Machine-learning estimates, not calculations

1. alpha-gallium nitride, N-Ga pair (N_i–Ga_i): estimated HSE06 hybrid DFT binding energy (positive if they attract) (Fermi level at the valence band's top) -1.3 eV
2. monoclinic hafnium oxide, P-N pair (P_O–N_O): ML-predicted HSE06 hybrid DFT binding energy (positive if they attract) (N_O(-1) + P_O(-1) → N_O–P_O(-2)) -0.17 eV